ML estimates:

ML-r²SCAN+rVV10 predicts that C0.57H0.43 glass (ρ = 2.627 g/cm³) (remark: a learned potential made the glass) has a formation energy E_f of 0.28 eV per atom. ML-r²SCAN+rVV10 gives As14In19S3Se64 glass (remark: a learned potential made the glass) a formation energy E_f of -0.26 eV per atom. ML-r²SCAN+rVV10 gives Ge51Se35Si14 glass (remark: a learned potential made the glass) a formation energy E_f of -0.05 eV per atom. ML-r2SCAN predicts that B10Co65P13Si12 glass (remark: a learned potential made the glass) has a formation energy E_f of -0.16 eV per atom. ML-r2SCAN predicts that Hf76Sn24 glass (remark: a learned potential made the glass) has a formation energy E_f of -0.11 eV per atom. ML-r2SCAN gives B28Cu17Ti8Zr47 glass (remark: a learned potential made the glass) a formation energy E_f of -0.23 eV per atom. ML-r²SCAN+rVV10 predicts that La2O3-HfO2-ZrO2 glass (39.9 mol% La2O3 and 11.2 mol% ZrO2, balance HfO2) (remark: a learned potential made the glass) has a formation energy E_f of -3.75 eV per atom. ML-r²SCAN+rVV10 predicts that amorphous Al48La34Hf18 oxide (remark: a learned potential made the glass) has a formation energy E_f of -3.53 eV per atom. ML-r²SCAN+rVV10 gives Hf0.97Lu0.03O1.985 glass (remark: a learned potential made the glass) a formation energy E_f of -3.73 eV per atom. ML-r²SCAN+rVV10 gives B0.75Si0.25 glass (ρ = 2.507 g/cm³) (remark: a learned potential made the glass) a formation energy E_f of 0.27 eV per atom. ML-r²SCAN+rVV10 predicts that Mg0.87Ta0.13O1.195 glass (remark: a learned potential made the glass) has a formation energy E_f of -2.93 eV per atom. ML-r²SCAN+rVV10 predicts that amorphous Ti34Ni30Hf20Bi16 oxide (remark: a learned potential made the glass) has a formation energy E_f of -2.74 eV per atom.